Machine-learning estimates, not calculations

bulk 2H-WS2, Re_W substitution next to a Li interstitial by ML-HSE06 -> fixed-charge binding energy (q = +2) -0.62 eV
Al2O3 (space group C2/m), interstitial sulfur diffusion, θ-phase, charge +2 by ML-estimated r2SCAN -> migration barrier 0.78 eV
monoclinic ZrO2 (space group P21/c), complex of Ca at a site normally held by Zr and the Li-on-Zr substitution at nearest-neighbour separation by estimated HSE06 -> energy lowering upon pairing, Ca_Zr(-2) + Li_Zr(-1) → Ca_Zr–Li_Zr(-3) 0.51 eV
4H-SiC, 1NN complex of the Cl-on-C substitution with Cl at a site normally held by C by ML-HSE06 -> fixed-charge binding energy for Cl_C(0) + Cl_C(0) → Cl_C–Cl_C(0) 1.17 eV
HfO2 (space group Pca21), Te on the O sublattice directly beside substitutional La on the Hf site by ML-HSE06 -> binding energy (attraction positive) for La_Hf(-1) + Te_O(-2) → La_Hf–Te_O(-3) 0.44 eV
anatase TiO2 (space group I41/amd), Nb_Ti-Si_Ti complex by surrogate HSE06 (remark: shallow levels aren't counted) -> E(+2/+1) − E_VBM 0.59 eV
HfZrO4 (space group Pc), Ge at a site normally held by Zr as a nearest neighbour of the O_i defect, an ordered alloy by surrogate HSE06 -> pair binding energy at total charge -4 0.19 eV
germanium, C on the Ge site paired with Te on the Ge site by ML-predicted HSE06 -> binding energy of the neutral pair 0.42 eV
rhombohedral AlLaO<sub>3</sub>, complex of a Si substitutional on Al and a vanadium interstitial defect by ML-estimated HSE06 hybrid DFT -> binding energy (positive if they attract) (Si_Al(+1) + vanadium_i(+1) → Si_Al–vanadium_i(+2)) 0.09 eV
wurtzite GaN, Be interstitial beside Y in place of one Ga atom by ML-HSE06 -> binding energy of the neutral pair 0.37 eV
silicon, C at a site normally held by Si next to Co at an interstitial site by ML-HSE06 (remark: shallow levels aren't counted) -> +1/0 ionization level above the VBM 0.9 eV
rutile SnO2 (space group P42/mnm), nearest-neighbor pair of Mo at a Sn site and a Ca atom occupying a Sn site by ML-HSE06 (remark: shallow levels aren't counted) -> ε(+2/+1) measured down from the conduction band edge 2.77 eV
InGaZnO4 (space group P2/m), nearest-neighbor pair of a Zn_Ga substitution and Sc substituting for Zn, an ordered alloy by ML-predicted HSE06 -> neutral complex dissociation energy 2.8 eV
quartz-type GeO2, As atom at an interstitial site with charge +1 by surrogate r2SCAN -> migration barrier 0.96 eV
zinc-blende CdTe, P substituting for Te next to a C interstitial by ML-predicted HSE06 -> binding energy (attraction positive) for P_Te(-1) + C_i(0) → P_Te–C_i(-1) 0.67 eV
bulk 2H-MoS2, Al_Mo-Se_S pair by surrogate HSE06 -> binding energy of the -3 complex -0.03 eV
tetragonal SrTiO3 (space group I4/mcm), Ge on Sr's site next to Zn on Sr's site by ML-predicted HSE06 (remark: shallow levels aren't counted) -> ε(0/-2) referenced to the valence band edge 3.3 eV
alpha-quartz SiO2, nearest-neighbour pair of interstitial Cr and As occupying one Si site by ML-predicted HSE06 (remark: shallow levels aren't counted) -> transition level above valence band (+1/0) 4.29 eV
β-Ga2O3 (space group C2/m), K-on-Ga substitution as a nearest neighbour of Y at a site normally held by Ga by surrogate HSE06 -> fixed-charge binding energy for K_Ga(+1) + Y_Ga(0) → K_Ga–Y_Ga(+1) 0.26 eV
hexagonal La2O3 (space group P-3m1), Si on La's site next to interstitial Cr by estimated HSE06 -> binding energy with pair and constituents neutral 1.3 eV
hafnon (HfSiO4), nearest-neighbour configuration of the Na_Si substitutional defect and substitutional Ta on the Si site by ML-predicted HSE06 (remark: shallow levels aren't counted) -> E(+1/0) − E_VBM 1.2 eV
w-AlN, As on N's site next to interstitial Cl by estimated HSE06 -> binding energy (positive if they attract) (Fermi level at mid-gap) 0.53 eV
zinc-blende ZnTe, Ge(Zn) diffusing via V(Zn), q = 0 by estimated r2SCAN -> diffusion barrier 1.72 eV
bixbyite In<sub>2</sub>O<sub>3</sub>, vanadium interstitial adjacent to a F atom occupying an O lattice site by ML-predicted HSE -> binding energy (positive if they attract) (between neutral defects) -0.29 eV
ZnO, interstitial Mo with charge +2, wurtzite by surrogate r2SCAN -> migration enthalpy 1.05 eV
SiGe, ordered as zinc blende (the real alloy is random), interstitially diffusing Pd carrying total charge +2 by ML-HSE06 -> kinetic barrier to long-range diffusion 0.65 eV
B1 MgO, one Mn atom in place of a host Mg atom adjacent to an extra Li atom between lattice sites by estimated HSE06 -> fixed-charge binding energy (q = +1) 0.1 eV
zinc-blende ZnS (space group F-43m), S at a Zn site beside a P_S substitution by ML-HSE06 (remark: shallow levels aren't counted) -> CBM-referenced depth of ε(-1/-3) 0.32 eV
cubic Y2O3, one Si atom in place of a host Y atom immediately neighbouring one Sn atom in place of a host Y atom by estimated HSE06 -> binding energy (Fermi level at the conduction band's bottom) 0.21 eV